Surrogate-model predictions

With estimated HSE06, we obtain for a pair made of O on a lattice site and the C self-interstitial (O_{C}–C_{i}) in diamond (C) a complex binding energy for (O_{C}-C_{i})′ from O_{C}′ + C_{i}× (energy cost of separating the pair) of 5.74 eV.
With ML-predicted HSE06, we obtain for a pair made of C at the Al position and Nb at the Al position (C_{Al}–Nb_{Al}) in sapphire (Al2O3) a complex binding energy for Fermi energy at the valence band edge (energy cost of separating the pair) of -0.39 eV.